At the ML model of a dielectric-dependent hybrid + SOC level, the junction between β-AlIn0.25Ga0.75O3 and β-Al1.5In0.25Ga0.25O3 on a (010) β-Al0.5Ga1.5O3 substrate (remark: this method failed a lab check) shows an electron barrier from the first layer into the second of 0.36 eV.